Estimates for ideal, clean interfaces

## Fm-3m Pd(100) on Fm-3m LuS(100)
ML-predicted r²SCAN+rVV10 results
work of separation: 3.66 J/m²

## Fm-3m HoTe(100) on Pm-3m Cu3Au(100)
ML-predicted r²SCAN+rVV10 results
work of separation: 1.96 J/m²

## bcc W(110) on ZnSnO3(11-20)
ML-predicted r²SCAN+rVV10 results
remark: this method failed a lab check: work of separation
work of separation: 3.39 J/m²

## NbB2(0001) on Hf(0001)
ML-predicted r²SCAN+rVV10 results
work of separation: 7.86 J/m²

## Pnnm OsSb2(110) on R-3m Ba2PCl(10-14)
ML-predicted r²SCAN+rVV10 results
work of separation: 0.94 J/m²

## CoGa(110) on cubic CdS(110)
ML-predicted r²SCAN+rVV10 results
remark: this method failed a lab check: work of separation
work of separation: 1.31 J/m²

## HoS(100) on NbAs(001)
ML-predicted r²SCAN+rVV10 results
work of separation: 2.35 J/m²

## CuAlS2(101) on GaS(0001)
ML-predicted r²SCAN+rVV10 results
work of separation: 0.19 J/m²

## P63/mcm Y5Ge3(10-10) on Imma Zn2SnO4(100) [spinel (110)]
ML-predicted r²SCAN+rVV10 results
remark: this method failed a lab check: work of separation
work of separation: 3.17 J/m²

## NiAl(110) on CaS(100)
ML-predicted r²SCAN+rVV10 results
remark: this method failed a lab check: work of separation
work of separation: 0.77 J/m²

## Zr(10-10) on Hf3Al3C5(0001)
ML-predicted r²SCAN+rVV10 results
work of separation: 3.5 J/m²

## Li(111) on RbH(110)
ML-predicted r²SCAN+rVV10 results
remark: this method failed a lab check: work of separation
work of separation: 0.61 J/m²

## P63/mmc Hf(0001) on P-3m1 Sc2C(0001)
ML-predicted r²SCAN+rVV10 results
work of separation: 3.15 J/m²

## Ta4N5(001) on PbSe(100)
ML-predicted r²SCAN+rVV10 results
remark: this method failed a lab check: work of separation
work of separation: 1.13 J/m²

## NdSe(100) on Ca3PN(100)
ML-predicted r²SCAN+rVV10 results
remark: this method failed a lab check: work of separation
work of separation: 1.1 J/m²

## V6Si5(010) on TaIr3(100)
ML-predicted r²SCAN+rVV10 results
work of separation: 5.52 J/m²

## I4/mmm TiGa3(101) on P4/mmm PdHg(101)
ML-predicted r²SCAN+rVV10 results
work of separation: 2.34 J/m²

## Im-3m Li(111) on Fm-3m SrCl2(111)
ML-predicted r²SCAN+rVV10 results
remark: this method failed a lab check: work of separation
work of separation: 0.39 J/m²

## hexagonal GaN(0001)A on RbLaO2(0001)
ML-predicted r²SCAN+rVV10 results
work of separation: 0.56 J/m²

## Pm-3m VTc(110) on R-3m Sb(0001)
ML-predicted r²SCAN+rVV10 results
work of separation: 1.91 J/m²

## Pnma PtSi(100) on P63/mmc Mo2GaC(0001)
ML-predicted r²SCAN+rVV10 results
work of separation: 4.26 J/m²

## Ibam Ti6Ge5(011) on Fddd TiGe2(111)
ML-predicted r²SCAN+rVV10 results
work of separation: 3.12 J/m²

## Nb2Se9(010) on NdSe2(100)
ML-predicted r²SCAN+rVV10 results
work of separation: 0.6 J/m²

## SrPd2(100) on TiW(111) [bcc (111)]
ML-predicted r²SCAN+rVV10 results
work of separation: 3.5 J/m²

## Cu(001) in contact with A-type sesquioxide-type La2O3(0001)
ML-predicted r²SCAN+rVV10 results
remark: this method failed a lab check: a work of adhesion's change between two substrates
work of separation: 0.98 J/m²

## Hf(0001) in contact with MnP-type PdSi(111)
ML-predicted r²SCAN+rVV10 results
remark: this method has passed no lab check, and failed one on pairs that react
work of separation: 3.98 J/m²

## Pt(001) in contact with rutile-type SnO2(101)
ML-predicted r²SCAN+rVV10 results
remark: this method failed a lab check: a work of adhesion's change between two substrates
work of separation: 2.06 J/m²

## HoHg(110) on RuAs2(101)
ML-predicted r²SCAN+rVV10 results
remark: this method failed a lab check: work of separation
work of separation: 2.61 J/m²

## LaGa2(0001) on TmAu(111)
ML-predicted r²SCAN+rVV10 results
work of separation: 2.43 J/m²

## Ni3P(110) on Ag(100)
ML-predicted r²SCAN+rVV10 results
work of separation: 2.06 J/m²

## P63/mmc Lu(0001) on Fd-3m YPt2(111)
ML-predicted r²SCAN+rVV10 results
work of separation: 4.18 J/m²

## V(100) on In4Sn3O12(001)
ML-predicted r²SCAN+rVV10 results
remark: this method failed a lab check: work of separation
work of separation: 3.9 J/m²